# Output of a DFT surrogate for real and hypothetical materials

ML-r2SCAN with HSE06's shift gives glassy 55La2O3–45Lu2O3 (mol%) (remark: a learned potential made the glass; this method failed a lab check) an estimated Tauc bandgap Eg of 5.0 eV.
ML-r²SCAN gives tetragonal Y5MgIn4 (P4/mmm, no. 123) a shear modulus μ of 28 GPa.
ML-r2SCAN+rVV10 predicts that glassy 93SnO2–7CaO (mol%) (remark: a learned potential made the glass) has an elastic modulus (E) of 123 GPa.
ML-r²SCAN gives the AlN(10-10)/ScPt3 interface an interfacial energy γ of 1.9 J/m².